Task: estimate the ML model of a dielectric-dependent hybrid+SOC result for the Y0.5Bi0.5Al0.5Lu0.5O3–CaHfO3 heterointerface grown on LSAT(001) (remark: this method failed a lab check).
Answer: conduction band step from Y0.5Bi0.5Al0.5Lu0.5O3 to CaHfO3 1.29 eV

Q: What does an ML model of a dielectric-dependent hybrid+SOC give for the LaAlxY1−xO3 (x = 0.25)–SrHfO3 heterointerface grown on BaZrO3(001) (remark: this method failed a lab check)?
A: The conduction band step from LaAl0.25Y0.75O3 to SrHfO3 is -0.67 eV.

Q: What does an ML model of a dielectric-dependent hybrid+SOC give for the K0.5Na0.5Ta0.75Sb0.25O3–YScO3 heterointerface grown on SrTiO3(001) (remark: this method failed a lab check)?
A: The conduction band step from K0.5Na0.5Ta0.75Sb0.25O3 to YScO3 is 2.85 eV.

Task: estimate the ML model of a dielectric-dependent hybrid+SOC result for the NaSbO3–AgTaxSb1−xO3 (x = 0.5) heterointerface grown on LaAl0.75Sc0.25O3(001) (remark: this method failed a lab check).
Answer: conduction band step from NaSbO3 to AgTa0.5Sb0.5O3 1.42 eV

Task: estimate the ML model of a dielectric-dependent hybrid+SOC result for the CaZrxSn1−xO3 (x = 0.5)–SrHfO3 heterointerface grown on SrHfO3(001) (remark: this method failed a lab check).
Answer: conduction band step from CaZr0.5Sn0.5O3 to SrHfO3 0.15 eV

Task: estimate the ML model of a dielectric-dependent hybrid+SOC result for BiScO3/CaHfO3 on KSbO3(001) (remark: this method failed a lab check).
Answer: conduction band step from BiScO3 to CaHfO3 1.84 eV

Task: estimate the ML model of a dielectric-dependent hybrid+SOC result for the β-(AlxIn1−x)2O3 (x = 0.75)–β-AlGaO3 heterointerface grown on β-AlGaO3(001) (remark: this method failed a lab check).
Answer: conduction band step from β-Al1.5In0.5O3 to β-AlGaO3 0.22 eV

Q: What does an ML model of a dielectric-dependent hybrid+SOC give for the PbZrxTi1−xO3 (x = 0.5)–KTaxSb1−xO3 (x = 0.5) heterointerface grown on GdScO3(001) (remark: this method failed a lab check)?
A: The conduction band step from PbZr0.5Ti0.5O3 to KTa0.5Sb0.5O3 is 0.51 eV.

Task: estimate the ML model of a dielectric-dependent hybrid+SOC result for the Ba0.5Sr0.5Hf0.25Sn0.75O3–PbZrO3 heterointerface grown on CaZrO3(001) (remark: this method failed a lab check).
Answer: conduction band step from Ba0.5Sr0.5Hf0.25Sn0.75O3 to PbZrO3 -0.38 eV

Q: What does an ML model of a dielectric-dependent hybrid+SOC give for BiScO3/KNbO3 on BaZrO3(001) (remark: this method failed a lab check)?
A: The conduction band step from BiScO3 to KNbO3 is -0.93 eV.

Task: estimate the ML model of a dielectric-dependent hybrid+SOC result for the KTaO3–Sr0.5Ca0.5Sn0.75Ge0.25O3 heterointerface grown on SrHf0.25Ti0.75O3(001) (remark: this method failed a lab check).
Answer: conduction band step from KTaO3 to Sr0.5Ca0.5Sn0.75Ge0.25O3 0.29 eV

Q: What does an ML model of a dielectric-dependent hybrid+SOC give for Sr0.5Pb0.5HfO3/LaScO3 on SrZr0.5Hf0.5O3(001) (remark: this method failed a lab check)?
A: The conduction band step from Sr0.5Pb0.5HfO3 to LaScO3 is 1.12 eV.

Q: What does an ML model of a dielectric-dependent hybrid+SOC give for the LaxY1−xScO3 (x = 0.5)–SrZrxHf1−xO3 (x = 0.5) heterointerface grown on SrTiO3(001) (remark: this method failed a lab check)?
A: The conduction band step from La0.5Y0.5ScO3 to SrZr0.5Hf0.5O3 is -0.80 eV.

Q: What does an ML model of a dielectric-dependent hybrid+SOC give for the β-Al0.25In0.5Ga1.25O3–β-(AlxGa1−x)2O3 (x = 0.75) heterointerface grown on β-Ga2O3(010) (remark: this method failed a lab check)?
A: The conduction band step from β-Al0.25In0.5Ga1.25O3 to β-Al1.5Ga0.5O3 is 1.77 eV.

Q: What does an ML model of a dielectric-dependent hybrid+SOC give for LaAl0.25Lu0.75O3/AgTaO3 on K0.5Ag0.5TaO3(001) (remark: this method failed a lab check)?
A: The conduction band step from LaAl0.25Lu0.75O3 to AgTaO3 is -3.02 eV.

Task: estimate the ML model of a dielectric-dependent hybrid+SOC result for PbSnO3/LaGa0.25Sc0.75O3 on YScO3(001) (remark: this method failed a lab check).
Answer: conduction band step from PbSnO3 to LaGa0.25Sc0.75O3 2.77 eV